Machine-learning estimates, not calculations

4H-silicon carbide, In–Ti complex (In_{Si}–Ti_{C}) | ML-predicted HSE06 | pair binding energy for (In_{Si}–Ti_{C})^+ from In_{Si}^- + Ti_{C}^2+ (energy released on pairing) 1.72 eV
monoclinic HfO2 [P21/c], Fe on Hf's site next to a vacancy of Hf | ML-estimated HSE06 (remark: shallow levels aren't counted) | ε(5-/6-) − E_v 4.31 eV
monoclinic zirconia, Ti–Cu complex (Ti_{Zr}–Cu_{i}) | ML-estimated HSE06 (remark: shallow levels aren't counted) | ε(2+/+) − E_v 2.37 eV
In2O3 [Ia-3], P migration by the interstitial mechanism, bixbyite, charge +1 | ML-predicted r2SCAN | migration barrier 1.51 eV
zinc blende SiGe, Mn–Co complex (Mn_{Si}–Co_{i}), compositionally ordered alloy | ML-HSE06 | pair binding energy for neutral pair from neutral constituents (energy released on pairing) 1.25 eV
diamond (carbon), K–S complex (K_{C}–S_{C}) | surrogate HSE06 (remark: shallow levels aren't counted) | E_c − ε(+/0) 3.24 eV
diamond cubic Si [Fd-3m], Al on Si's site next to interstitial vanadium (V, which isn't a vacancy) | estimated HSE06 | pair binding energy for (Al_{Si}–vanadium_{i})^+ from Al_{Si}^- + vanadium_{i}^2+ (energy released on pairing) 1.17 eV
cubic yttrium oxide, Be–H complex (Be_{Y}–H_{i}) | ML-HSE06 | pair binding energy for (Be_{Y}–H_{i})^2- from Be_{Y}^- + H_{i}^- (energy released on pairing) 0 eV